formula & symmetry & system & theory & adsorption energy of O by RPBE [eV] \\
\hline
Bi8IrO15 & P1 & (11-1) surface & ML-RPBE & 2.58 \\